ML-DFT (PBEsol) gives Mg3SiO (310) in Pm-3m, cubic a workfunction of 3.36 eV.

ML-DFT (r2SCAN) gives amorphous Ga81Al19 oxynitride with 30% N (remark: a learned potential made the glass) an estimated band gap (tail states included) of 2.49 eV.